Neither calculated nor measured, every value below is a machine-learned model's estimate of what the named method would find. Some random noise has been added.

The predicted trapping energy (energy released when the neutral cluster binds one more neutral interstitial) for the complex formed when interstitial Au joins a cluster of four Sb substituted next to a vacancy in Ge, using ML-HSE06, is 2.4 eV.
According to ML-HSE06, the binding energy (energy released when two neutral defects form a neutral pair) for the nearest-neighbour pair of one vanadium atom in an interstitial position and interstitial Cr in silicon equals 1.1 eV.
Entry for the Pd_Si substitutional defect with Zr occupying one Si site as its nearest neighbour in Si: ML-HSE06 pair binding energy (energy of the isolated neutral defects minus that of the neutral pair) = 1.92 eV.
For the binding energy (separated minus paired, all defects neutral) of a single Nb interstitial and an interstitial Ta atom side by side in silicon, ML-HSE06 yields about 1.2 eV.
The short answer is that the ML-HSE06 total binding energy (neutral cluster relative to all its separate neutral parts, positive if bound) for a vacancy decorated with one Sn and two Si on adjacent substitutional sites in Ge is 1.1 eV.
Turning to the defect in Si (Fd-3m) made by adding Zn at an interstitial site to the Ga2V cluster (remark: all defects neutral), the ML-HSE06 interstitial trapping energy amounts to 3.4 eV.
Using ML-HSE06, we find that the trapping energy (energy released when the neutral cluster binds one more neutral interstitial) for interstitial Pt bound to the Sn2V complex in Ge (Fd-3m) is about 3.5 eV.
Note on vanadium at an interstitial site and the Nb_Si substitutional defect side by side in Si: binding energy (separated minus paired, all defects neutral) with ML-HSE06 is 1.5 eV.
The attachment energy (one extra neutral interstitial joining a neutral cluster, positive if bound) obtained with ML-HSE06 for the complex formed when the Cl_i defect joins a single SbV defect in germanium is 2.6 eV.
